Task: estimate the ML-PBE0 result for triclinic Sr$_{3}$Ga$_{4}$O$_{9}$ (No. 2).
Answer: ε$_{inf}$ 2.9

Task: estimate the ML-r²SCAN+rVV10 result for a (1 2 0) slab of monoclinic CsMoSbO$_{5}$ (No. 14).
Answer: surface energy per unit area 0.3 J/m^2

Q: What does ML-DFT (r2SCAN) give for cubic NaCu$_{3}$TiS$_{4}$ (No. 215)?
A: The direction-averaged phonon thermal conductivity of the isotopically pure crystal at 300 K from the Boltzmann transport equation with r2SCAN is 2.3 W/(m K).

Q: What does ML-rev-vdW-DF2 give for rhombohedral Pb$_{4}$O$_{3}$ (No. 166)?
A: The predicted band-gap energy is 0.0 eV.

Q: What does ML-r²SCAN+rVV10 give for Ti$_{2}$CCl$_{2}$/1L-ZrSe$_{3}$?
A: The energy per unit area to separate the interface into unrelaxed slabs is 0.3 J/m^2.

Q: What does ML-DFT (r2SCAN) give for Ba15Sr2Rh4Au2 (Cmc21)?
A: The bulk modulus B$_{0}$ is 13 GPa.

Q: What does ML-DFT (r2SCAN) give for orthorhombic Cs$_{4}$CuAlTe$_{4}$ (No. 23)?
A: The predicted band-gap energy is 2.1 eV.

Q: What does ML-DFT (r2SCAN) give for tetragonal Hf$_{2}$NbIn (No. 123)?
A: The predicted band-gap energy is 0.0 eV.